Q: What does ML-r2SCAN+rVV10 give for bilayer LuOBr (remark: this method failed a lab check)?
A: The work of adhesion is 0.272 J m-2.

Task: estimate the ML-r2SCAN+rVV10 result for bilayer Mn2Ga2S5 (remark: this method failed a lab check).
Answer: work of adhesion 0.273 J m-2

Q: What does ML-r2SCAN+rVV10 give for bilayer Cu2WS4 (remark: this method failed a lab check)?
A: The work of adhesion is 0.274 J m-2.

Q: What does ML-r2SCAN+rVV10 give for bilayer Al2Te3 (remark: this method failed a lab check)?
A: The work of adhesion is 0.221 J m-2.

Task: estimate the ML-r2SCAN+rVV10 result for bilayer TaSnTe3 (remark: this method failed a lab check).
Answer: work of adhesion 0.333 J m-2

Q: What does ML-r2SCAN+rVV10 give for bilayer FeC2N2S2 (remark: this method failed a lab check)?
A: The work of adhesion is 0.217 J m-2.

Task: estimate the ML-r2SCAN+rVV10 result for bilayer NbHg2Te2 (remark: this method failed a lab check).
Answer: work of adhesion 0.355 J m-2

Task: estimate the ML-r2SCAN+rVV10 result for bilayer Ti2SbSe2 (remark: this method failed a lab check).
Answer: work of adhesion 0.391 J m-2

Q: What does ML-r2SCAN+rVV10 give for bilayer V2PdS6 (remark: this method failed a lab check)?
A: The work of adhesion is 0.368 J m-2.

Q: What does ML-r2SCAN+rVV10 give for bilayer MnBr2 (remark: this method failed a lab check)?
A: The work of adhesion is 0.195 J m-2.

Q: What does ML-r2SCAN+rVV10 give for bilayer TaRhS4 (remark: this method failed a lab check)?
A: The work of adhesion is 0.332 J m-2.

Task: estimate the ML-r2SCAN+rVV10 result for bilayer Ta2CuSe6 (remark: this method failed a lab check).
Answer: work of adhesion 0.345 J m-2

Q: What does ML-r2SCAN+rVV10 give for 2L-GaTe (SG 194) (remark: this method failed a lab check)?
A: The work of adhesion is 0.232 J m-2.

Task: estimate the ML-r2SCAN+rVV10 result for bilayer VAgAs2S6 (remark: this method failed a lab check).
Answer: work of adhesion 0.288 J m-2

Task: estimate the ML-r2SCAN+rVV10 result for bilayer CdBr2 (remark: this method failed a lab check).
Answer: work of adhesion 0.185 J m-2

Task: estimate the ML-r2SCAN+rVV10 result for bilayer VNi2Te3 (remark: this method failed a lab check).
Answer: work of adhesion 0.357 J m-2